Estimated by a model fitted to DFT

ML-predicted HSE06 run on 4H-SiC, B_Si-Mg_Si complex finished: binding energy (positive if they attract) (B_Si(0) + Mg_Si(+1) → B_Si–Mg_Si(+1)) = 0.71 eV
ML-estimated HSE run on diamond cubic Si (space group Fd-3m), substitutional B complexed with the vanadium interstitial finished: pair binding energy for B_{Si}′ + vanadium_{i}^{••} → (B_{Si}-vanadium_{i})^{•} (positive = bound) = 0.96 eV
ML-estimated HSE06 run on α-Al2O3 (space group R-3c), complex of Fe on the Al site and a N_O substitution finished: fixed-charge binding energy (q = +3) = 0.63 eV
estimated HSE06 run on α-quartz SiO2, F on O's site next to Sc on Si's site finished: association energy for F_O(+1) + Sc_Si(-1) → F_O–Sc_Si(0) = 2.47 eV
ML-HSE06 run on monoclinic ZrO2 (space group P21/c), Ge on the Zr sublattice adjacent to a single Zn atom replacing Zr finished: binding energy of the -4 complex = -0.3 eV
surrogate HSE06 run on β-Ga2O3, single Ga atom replacing O immediately neighbouring C occupying one O site finished: binding energy (attraction positive) for C_O(+4) + Ga_O(+3) → C_O–Ga_O(+7) = -2.33 eV
ML-estimated HSE06 run on InGaZnO4 (space group P2/m), complex of oxygen substituting for gallium and an iron atom at an interstitial site, an ordered alloy finished: binding energy associated with O_Ga(+1) + Fe_i(+1) → O_Ga–Fe_i(+2) = 1.43 eV
ML-estimated HSE06 run on MgO (space group Fm-3m), hafnium in place of one magnesium atom paired with an indium atom occupying a magnesium site finished: binding energy with pair and constituents neutral = 0.51 eV